Approximate values from a learned model for possibly hypothetical materials

[an ML model of the study of adsorption in HSE06 (starting from r2SCAN's structures)] (11-20) NiCdHf2O6 surface [#148]: F adsorption energy (HSE06) = 0.1 eV
[ML-RPBE] (20-1) Ca3Mg9Ga3Pt surface [#5]: RPBE adsorption energy of N = -0.6 eV
[ML-r²SCAN] (11-20) Li3Ta4Ga3Ge2 surface [#186]: DFT-r2SCAN OH adsorption energy = -2.2 eV
[an ML model of the study of adsorption in HSE06+D4 (starting from r2SCAN's structures)] PbAcO2I [P21/m], (010) surface: HSE06+D4 adsorption energy of fluorine = 0.6 eV
[an ML model of the study of adsorption in HSE06 (starting from r2SCAN's structures)] Pr3Si2B15 [Imm2], (051) surface: H adsorption energy (HSE06) = -1.0 eV
[ML-r²SCAN] Ni4Nb2O9 [Pbcn], (010) surface: r²SCAN ΔE_ads(H) = -0.2 eV
[an ML model of the study of adsorption in HSE06 (starting from r2SCAN's structures)] (011) RbMn2Se4 surface [#10]: adsorption energy E_ads of OH calculated with the HSE06 hybrid functional = 0.8 eV
[an ML model of the study of adsorption in HSE06 (starting from r2SCAN's structures)] (101) Sb3TeS4F5 surface [#11]: adsorption energy E_ads of OH calculated with the HSE06 hybrid functional = 1.2 eV
[ML-RPBE] (130) V4SiN2 surface [#63]: RPBE adsorption energy of H = -0.7 eV
[an ML model of the study of adsorption in HSE06+D4 (starting from r2SCAN's structures)] magnesium oxide (MgO) [#2], (101) surface plane: HSE06+D4 adsorption energy of sulfur = 0.6 eV
[an ML model of the study of adsorption in HSE06 (starting from r2SCAN+rVV10's structures)] (0001) Co2Po surface [#164]: S adsorption energy (HSE06) = 1.0 eV
[ML-RPBE] HfTiZn [P4/mmm], (001) surface: RPBE adsorption energy of H = -0.7 eV
[ML-r²SCAN] (010) Rh8Zn5Si4 surface [#65]: DFT-r2SCAN CO adsorption energy = -1.3 eV
[ML-r²SCAN] germanium dioxide (GeO2) [#60], (111) surface plane: r²SCAN ΔE_ads(H) = -0.2 eV
[ML-RPBE] (001) orthorhombic perovskite calcium ruthenium trioxide surface: RPBE adsorption energy of O = 1.1 eV
[an ML model of the study of adsorption in HSE06 (starting from r2SCAN's structures)] (010) Hf3C2O surface [#71]: H adsorption energy (HSE06) = -0.3 eV